ML estimates for materials that may not exist (not simulated directly)

| Crystal | Space group | Functional | Bulk modulus B<sub>0</sub> [GPa] |
|---|---|---|---|
| AuBiBaTe<sub>3</sub> | No. 11 | ML-r²SCAN+rVV10 | 35.9 |
| ordered In<sub>1.125</sub>Al<sub>0.875</sub>O<sub>3</sub> | No. 1 | ML-r2SCAN meta-GGA | 183 |
| SrAgN | C2/m | ML-r²SCAN+rVV10 | 52 |
| Ni<sub>23</sub>Hf<sub>6</sub> | No. 139 | ML-r2SCAN meta-GGA | 203 |
| CaSbS<sub>2</sub>F | No. 62 | ML-r²SCAN+rVV10 | 44.4 |
| ordered In<sub>0.5</sub>Al<sub>0.5</sub>ScO<sub>3</sub> | No. 146 | ML-r²SCAN+rVV10 | 197 |
| Y<sub>3</sub>Lu<sub>12</sub>Ge<sub>9</sub>Au<sub>4</sub> | No. 123 | ML-r2SCAN meta-GGA | 85 |
| Tc<sub>4</sub>Zn<sub>2</sub>MgN<sub>4</sub> | No. 194 | ML-r2SCAN meta-GGA | 237 |
| Sc5VC6 | C2/m | ML-r2SCAN meta-GGA | 178 |
| Si3S2O2F4 | P21/c | ML-r²SCAN+rVV10 | 13.3 |
| Ta<sub>3</sub>KO<sub>8</sub> | No. 14 | ML-r2SCAN meta-GGA | 90 |
| Rh<sub>4</sub>FeSi<sub>2</sub> | No. 166 | ML-r2SCAN meta-GGA | 226 |